Estimated by a model fitted to DFT

DyH2(110) [Fm-3m] on top of Cr3C(010) [Pnma] | estimated r2SCAN+rVV10 | work of separation: 2.91 J/m²
Pm-3m CuAu3(100) on Fm-3m LiI(100) | estimated r2SCAN+rVV10 (remark: this method failed a lab check: work of separation) | work of separation: 0.62 J/m²
Ti3Al(0001) [P63/mmc] on top of MgMoN2(0001) [P63/mmc] | estimated r2SCAN+rVV10 (remark: this method failed a lab check: work of separation) | work of separation: 2.19 J/m²
LiTl(110) [Pm-3m] on top of AgYTe2(100) [P-421m] | estimated r2SCAN+rVV10 (remark: this method failed a lab check: work of separation) | work of separation: 0.8 J/m²
Pmn21 AgCd2GaS4(100) on Pmn21 Ag3PS4(100) | estimated r2SCAN+rVV10 | work of separation: 0.67 J/m²
TiTc(100) [Pm-3m] on top of YScO3(100) [Pnma] | estimated r2SCAN+rVV10 (remark: this method failed a lab check: work of separation) | work of separation: 2.17 J/m²
Ta3N5(110)/Os(0001) interface | estimated r2SCAN+rVV10 (remark: this method failed its lab check) | work of separation: 2.18 J/m²
I4/mmm Pt2Si(100) on Pm-3m YbIn(100) | estimated r2SCAN+rVV10 | work of separation: 3.07 J/m²
Al(100) [Fm-3m] on top of ThTe(111) [Pm-3m] | estimated r2SCAN+rVV10 | work of separation: 2 J/m²
C(111) [Fd-3m] on top of BP(111)B [F-43m] | estimated r2SCAN+rVV10 | work of separation: 0.88 J/m²
NbP(001) [I41md] on top of RbCl(100) [Fm-3m] | estimated r2SCAN+rVV10 (remark: this method failed a lab check: work of separation) | work of separation: 0.53 J/m²
Ag(111) on B-ended MgB2(0001) (aluminium diboride structure) | estimated r2SCAN+rVV10 (remark: this method has passed no lab check, and failed one on pairs that react) | work of separation: 2.75 J/m²
MgF2(100)/Ba(110) interface | estimated r2SCAN+rVV10 (remark: this method failed a lab check: a work of adhesion's change between two substrates) | work of separation: 0.43 J/m²
SnSb2Te4(0001) [R-3m] on top of CdSe(0001)A [P63mc] | estimated r2SCAN+rVV10 | work of separation: 0.2 J/m²
P21/c Pt5Se4(001) on R-3m NaTmS2(10-14) | estimated r2SCAN+rVV10 (remark: this method failed a lab check: work of separation) | work of separation: 0.8 J/m²
F-43m AlSb(110) on Cmcm SnSe(010) | estimated r2SCAN+rVV10 | work of separation: 0.43 J/m²
Fe4N(100) [Pm-3m] on top of MoGe2(001) [Pnma] | estimated r2SCAN+rVV10 | work of separation: 3.94 J/m²
I4/mcm Nb5Ge3(110) on Fm-3m NaBr(110) | estimated r2SCAN+rVV10 (remark: this method failed a lab check: work of separation) | work of separation: 0.77 J/m²
YSi2(10-10) [P6/mmm] on top of SrO2(001) [I4/mmm] | estimated r2SCAN+rVV10 (remark: this method failed a lab check: work of separation) | work of separation: 2.73 J/m²
Co2MnGa(100) [Fm-3m] on top of PbSe(100) [Fm-3m] | estimated r2SCAN+rVV10 (remark: this method failed a lab check: work of separation) | work of separation: 1.73 J/m²
F-43m GaP(110) on R-3m Sb2Te3(0001) | estimated r2SCAN+rVV10 | work of separation: 0.28 J/m²
MgAg(100) [Pm-3m] on top of LaBi(100) [Fm-3m] | estimated r2SCAN+rVV10 | work of separation: 1.41 J/m²
Fm-3m Cu(100) on Cmc21 Ge2ON2(010) | estimated r2SCAN+rVV10 (remark: this method failed a lab check: work of separation) | work of separation: 2 J/m²
YPtSb(100) [F-43m] on top of P(010) [Cmce] | estimated r2SCAN+rVV10 | work of separation: 1.02 J/m²
TaAs(001) [I41md] on top of NaF(100) [Fm-3m] | estimated r2SCAN+rVV10 (remark: this method failed a lab check: work of separation) | work of separation: 0.49 J/m²
Ca3AsN(100) [Pnma] on top of SrTiO3(110) [Pm-3m] | estimated r2SCAN+rVV10 | work of separation: 0.83 J/m²
Hf5Al3N(0001) [P63/mcm] on top of GaAs(111)A [F-43m] | estimated r2SCAN+rVV10 (remark: this method failed a lab check: work of separation) | work of separation: 2.93 J/m²
Fm-3m LaBi(100) on Fm-3m CoSi2(111) | estimated r2SCAN+rVV10 | work of separation: 1.58 J/m²
P63/mmc Pm(0001) on P-3m1 Ta2C(0001) | estimated r2SCAN+rVV10 | work of separation: 3.3 J/m²
TiSi2(001) [Fddd] on top of Bi2Te2S(0001) [R-3m] | estimated r2SCAN+rVV10 (remark: this method failed a lab check: work of separation) | work of separation: 0.7 J/m²
P42/n Nb3Si(110) on Fm-3m Cu(110) | estimated r2SCAN+rVV10 | work of separation: 3.95 J/m²
Pd3Sn(100) [Pm-3m] on top of HfSiS(001) [P4/nmm] | estimated r2SCAN+rVV10 | work of separation: 1.72 J/m²